Estimates for ideal, clean interfaces

{"compound": "Fm-3m Ir(111) on I4/m Ga2Te5(100)", "method": "ML-estimated r²SCAN+rVV10", "remark": "this method failed a lab check: work of separation", "interfacial work of separation [J/m2]": 1.71}
{"compound": "tetragonal NbAs(101) deposited on tetragonal SrO2(001)", "method": "ML-estimated r²SCAN+rVV10", "remark": "this method failed a lab check: work of separation", "interfacial work of separation [J/m2]": 1.85}
{"compound": "monoclinic Cu2GeSe3(010) deposited on tetragonal AgAuF4(110)", "method": "ML-estimated r²SCAN+rVV10", "interfacial work of separation [J/m2]": 0.72}
{"compound": "cubic Pd3Sn(100) deposited on cubic TbZn(110)", "method": "ML-estimated r²SCAN+rVV10", "interfacial work of separation [J/m2]": 3.75}
{"compound": "hexagonal YGa2(11-20) deposited on orthorhombic IrSi(011)", "method": "ML-estimated r²SCAN+rVV10", "interfacial work of separation [J/m2]": 2.61}
{"compound": "P63/mmc Zr(0001) on Cmcm Pd3S(001)", "method": "ML-estimated r²SCAN+rVV10", "interfacial work of separation [J/m2]": 4.07}
{"compound": "orthorhombic BiF3(101) deposited on trigonal Pr2O2S(0001)", "method": "ML-estimated r²SCAN+rVV10", "interfacial work of separation [J/m2]": 1.15}
{"compound": "rhombohedral MgPSe3(0001) deposited on cubic KCl(110)", "method": "ML-estimated r²SCAN+rVV10", "interfacial work of separation [J/m2]": 0.21}
{"compound": "rhombohedral PtCoO2(0001) deposited on W(111) (Im-3m)", "method": "ML-estimated r²SCAN+rVV10", "interfacial work of separation [J/m2]": 6.55}
{"compound": "Pm-3m YZn(111) on P63/mmc Pt2B(10-10)", "method": "ML-estimated r²SCAN+rVV10", "interfacial work of separation [J/m2]": 3.8}
{"compound": "Pnma ZrGe(110) on Pm-3m LaCd(110)", "method": "ML-estimated r²SCAN+rVV10", "interfacial work of separation [J/m2]": 2.19}
{"compound": "cubic GaP(110) deposited on orthorhombic HfGeTe4(010)", "method": "ML-estimated r²SCAN+rVV10", "interfacial work of separation [J/m2]": 0.35}